Estimates for ideal, clean interfaces

Q: What does ML-predicted r²SCAN+rVV10 give for Pm-3m YbHg(100) on Fd-3m ZrMo2(110)?
A: The work of separation (WoS) is 2.81 J/m2.

Task: estimate the ML-predicted r²SCAN+rVV10 result for a film of cubic ZrC (100) on orthorhombic MoGe2 (101).
Answer: work of separation (WoS) 2.36 J/m2

Q: What does ML-predicted r²SCAN+rVV10 give for a film of tetragonal Nb3Si (110) on 3C-Ag (110)?
A: The work of separation (WoS) is 2.69 J/m2.

Task: estimate the ML-predicted r²SCAN+rVV10 result for TiN (001) bonded to NbO (110) (niobium monoxide structure) (remark: this method has passed no lab check, and failed one on pairs that react).
Answer: interfacial cleavage energy 2.41 J/m2

Task: estimate the ML-predicted r²SCAN+rVV10 result for a film of monoclinic Co2Al9 (011) on tetragonal CdGeAs2 (100) (remark: this method failed a lab check: work of separation).
Answer: work of separation (WoS) 1.67 J/m2

Task: estimate the ML-predicted r²SCAN+rVV10 result for Im-3m Li(100) on Pm-3m CoGa(111).
Answer: work of separation (WoS) 2.62 J/m2

Task: estimate the ML-predicted r²SCAN+rVV10 result for a film of zircon-type TaBO4 (110) on rhombohedral TlBiS2 (10-14).
Answer: work of separation (WoS) 0.39 J/m2

Task: estimate the ML-predicted r²SCAN+rVV10 result for Zr(0001) on TiO2(101) (anatase structure) (remark: this method failed a lab check: a work of adhesion's change between two substrates).
Answer: interfacial cleavage energy 2.72 J/m2

Q: What does ML-predicted r²SCAN+rVV10 give for a film of cubic Mo3Ga (110) on cubic SrTiO3 (110) (remark: this method failed a lab check: work of separation)?
A: The work of separation (WoS) is 2 J/m2.

Task: estimate the ML-predicted r²SCAN+rVV10 result for a film of cubic TbHg (110) on orthorhombic Ta5B6 (010).
Answer: work of separation (WoS) 3.23 J/m2

Q: What does ML-predicted r²SCAN+rVV10 give for Pt3Sn(111) on Ga2O3(11−20) (corundum structure) (remark: this method failed a lab check: a work of adhesion's change between two substrates)?
A: The interfacial cleavage energy is 1.32 J/m2.

Task: estimate the ML-predicted r²SCAN+rVV10 result for a film of L12 VRh3 (110) on monoclinic TiO (20-1).
Answer: work of separation (WoS) 3.59 J/m2

Task: estimate the ML-predicted r²SCAN+rVV10 result for a film of B1 HoS (100) on tetragonal BaSrTi2O6 (110) [perovskite (100)] (remark: this method failed a lab check: work of separation).
Answer: work of separation (WoS) 2.63 J/m2

Task: estimate the ML-predicted r²SCAN+rVV10 result for a film of L12 PaIr3 (111) on hexagonal CuS (0001).
Answer: work of separation (WoS) 2.43 J/m2

Q: What does ML-predicted r²SCAN+rVV10 give for a film of oP10-CrB4 (100) on hexagonal TiB2 (10-11)?
A: The work of separation (WoS) is 4.29 J/m2.

Q: What does ML-predicted r²SCAN+rVV10 give for a film of cubic MgAg (110) on tetragonal Ca4As2O (101) (remark: this method failed a lab check: work of separation)?
A: The work of separation (WoS) is 1.04 J/m2.